crystal & theory & remark & work of separation [J/m²] \\
\hline
CuZn(110) on ZnF2(100) (rutile structure) & ML-r2SCAN+rVV10 & this method failed a lab check & 0.55 \\
Ga (010)–Ti-terminated Ti$_2$AlN (0001) (211 MAX structure) interface & ML-r2SCAN+rVV10 & this method failed a lab check & 3.78 \\
Y (0001)–ZrO$_2$ (001) (baddeleyite structure) interface & ML-r2SCAN+rVV10 & this method failed a lab check & 2.41 \\
Re (0001)–SiO$_2$ (001) (α-cristobalite structure) interface & ML-r2SCAN+rVV10 & this method failed a lab check & 2.30 \\
Au(001) on Ti-ended Ti2AlN(0001) (211 MAX structure) & ML-r2SCAN+rVV10 & this method failed a lab check & 4.58 \\
Zn (0001)–YVO$_4$ (100) (zircon structure) interface & ML-r2SCAN+rVV10 & this method failed a lab check & 0.47 \\
Na (110)–NbC (110) (rock salt structure) interface & ML-r2SCAN+rVV10 & this method failed a lab check & 1.69 \\
Pd (111)–CaZrO$_3$ (001) (orthorhombic perovskite structure) interface & ML-r2SCAN+rVV10 & this method failed a lab check & 1.36 \\
Pd (001)–ThO$_2$ (111) (fluorite structure) interface & ML-r2SCAN+rVV10 & this method failed a lab check & 1.37 \\
V (110)–BeAl$_2$O$_4$ (100) (olivine structure) interface & ML-r2SCAN+rVV10 & this method failed a lab check & 2.24 \\
La(111) on BeAl2O4(100) (olivine structure) & ML-r2SCAN+rVV10 & this method failed a lab check & 2.03 \\
Mo (110)–TaN-terminated Ta$_2$N ($\bar{1}$2$\bar{1}$1) (ε-Fe2N structure) interface & ML-r2SCAN+rVV10 & this method failed a lab check & 4.68 \\
Rh (111)–MgGa$_2$O$_4$ (001) (spinel structure) interface & ML-r2SCAN+rVV10 & this method failed a lab check & 1.15 \\
Ni (111)–SiC (110) (zinc blende structure) interface & ML-r2SCAN+rVV10 & this method failed a lab check & 3.73 \\
Al$_3$Sc (111)–LiTaO$_3$ (10$\bar{1}$0) (lithium niobate structure) interface & ML-r2SCAN+rVV10 & this method failed a lab check & 1.21 \\
CuPd (110)–HfO$_2$ (110) (polar orthorhombic hafnia structure) interface & ML-r2SCAN+rVV10 & this method failed a lab check & 1.65 \\
Be (0001)–NaTaO$_3$ (120) (orthorhombic perovskite structure) interface & ML-r2SCAN+rVV10 & this method failed a lab check & 0.85 \\
Na (110)–CaWO$_4$ (112) (scheelite structure) interface & ML-r2SCAN+rVV10 & this method failed a lab check & 0.57 \\
Ag (111)–Hf-terminated HfB$_2$ (0001) (aluminium diboride structure) interface & ML-r2SCAN+rVV10 & this method failed a lab check & 3.31 \\
Os (0001)–Li$_3$PO$_4$ (010) (lithiophosphate structure) interface & ML-r2SCAN+rVV10 & this method failed a lab check & 0.76 \\
Au (111)–BaO (001) (rock salt structure) interface & ML-r2SCAN+rVV10 & this method failed a lab check & 0.80 \\
Hf (0001)–Y$_2$SiO$_5$ ($\bar{1}$11) (X2 oxyorthosilicate structure) interface & ML-r2SCAN+rVV10 & this method failed a lab check & 1.74 \\
AgMg(110) on Ni2B(112) (CuAl2 structure) & ML-r2SCAN+rVV10 & this method failed a lab check & 2.88 \\
Pt3Sn(111) on PdSi(011) (MnP structure) & ML-r2SCAN+rVV10 & this method failed a lab check & 3.00 \\